Estimates for ideal, clean interfaces

{"compound": "TiSi2 (021) [Cmcm]/hexagonal WC (10-10) interface", "method": "estimated r2SCAN+rVV10", "work of separation per unit area [J m⁻²]": 3.2}
{"compound": "cubic ZrC (100)/tetragonal Y2BiO2 (101) interface", "method": "estimated r2SCAN+rVV10", "work of separation per unit area [J m⁻²]": 1.2}
{"compound": "orthorhombic OsP2 (101)/monoclinic Ga2O3 (100) interface", "method": "estimated r2SCAN+rVV10", "work of separation per unit area [J m⁻²]": 0.7}
{"compound": "C15 MgCu2 (111)/fcc Au (111) interface", "method": "estimated r2SCAN+rVV10", "work of separation per unit area [J m⁻²]": 3}
{"compound": "Pd(111) on B-ended NbB2(0001) (aluminium diboride structure)", "method": "estimated r2SCAN+rVV10", "remark": "this method has passed no lab check, and failed one on pairs that react", "interface separation energy [J m⁻²]": 4.2}
{"compound": "body-centered tetragonal In (101)/orthorhombic Ca2SiO4 (100) interface", "method": "estimated r2SCAN+rVV10", "remark": "this method failed a lab check: work of separation", "work of separation per unit area [J m⁻²]": 0.7}
{"compound": "tetragonal BaNb4O6 (001)/rock-salt TbAs (100) interface", "method": "estimated r2SCAN+rVV10", "work of separation per unit area [J m⁻²]": 1.8}
{"compound": "hexagonal Mg (0001)/tetragonal WSi2 (101) interface", "method": "estimated r2SCAN+rVV10", "work of separation per unit area [J m⁻²]": 2.2}
{"compound": "R-3m RbTmS2(10-11) on P-3m1 Sm2O2S(01-11)", "method": "estimated r2SCAN+rVV10", "work of separation per unit area [J m⁻²]": 0.8}
{"compound": "Pnma PtSi(011) on Fm-3m MnS(100)", "method": "estimated r2SCAN+rVV10", "remark": "this method failed a lab check: work of separation", "work of separation per unit area [J m⁻²]": 1.1}
{"compound": "MAX-phase Ti2GaN (0001)/ferroelectric orthorhombic HfO2 (110) interface", "method": "estimated r2SCAN+rVV10", "remark": "this method failed a lab check: work of separation", "work of separation per unit area [J m⁻²]": 2.9}
{"compound": "hexagonal Tm (10-11)/antifluorite Rh2P (111) interface", "method": "estimated r2SCAN+rVV10", "work of separation per unit area [J m⁻²]": 4}